Estimates, from a fitted model

For each compound: ML-estimated band gap E_g [electronvolts]; ML-estimated formation enthalpy per atom [eV per atom]; ML-estimated high-frequency dielectric constant
Pr0.294Sm0.686FeS3 (Pnma): 0.68 -1.48 10
Li0.85Tl0.15AlTe2: 2.2 -0.78 6.2
NaScZr3O8: 5.0 -3.57 4.2
SmAlSbClO4 (P4/mmm): 3.2 -2.75 4.0
In1.9Cu0.1S2.9: 2.0 -0.71 6.7
TlY2Ag0.15Cu0.85S4: 1.9 -1.64 6.7
Rb1.84Cs0.16SnBr3Cl3: 3.2 -1.59 3.0
Mn4AsP3S10: 2.7 -0.67 6.2
MnIn2NiS5: 1.4 -0.75 8
In2AgAsS2: 1.2 -0.45 7.7
Cs0.95K0.05Br: 7.0 -2.10 2.7
Sb0.53Bi0.47SeBr: 1.6 -0.48 9
Sr3P2: 1.4 -1.20 7.3
Ba5In4Te4S5.25Se1.75: 2.0 -1.49 5.7
ZrHg3Cl6O2: 3.3 -1.38 3.7
H24ZnN8Br2: 5.4 -0.41 2.5
Cu9Nd2As6SeO26: 2.5 -1.49 3.7
LuSc0.96Y0.04Fe2O6: 1.8 -2.81 5.1
HfLa2O5: 5.1 -3.85 4.0
TiKSbTe5 (Pna2_1, No. 33): 0.49 -0.58 12
DyVAg2S5: 1.3 -1.03 7.8
Na5CdGe2Bi3O12: 3.1 -1.67 3.6
SnAg2NiS4 (I-4): 1.2 -0.37 9
CuGdTeS: 1.3 -1.32 10
TbH2PO5 (P2_1, No. 4): 6.9 -2.58 3.0
GaTl2AlSe4: 1.7 -0.73 7.7
Ba2Ni3H10: 2.2 -0.33 5.5
Zn0.38Hg0.62Se: 0.63 -0.45 9
Cu2Zn0.5Cd0.5SnS4: 1.4 -0.55 7.4
KNa4SiAs3: 1.5 -0.56 6.5
K1.25Rb0.75Hg3Si2S8: 2.8 -0.80 5.0
GeO0.37Se0.63: 1.5 -0.60 10